Learned estimates of DFT results for real and hypothetical materials:

When Zn2Hg4Te2P3S (Cmc2_1) is calculated with ML-HSE06, the predicted band-gap energy is 0.0 eV.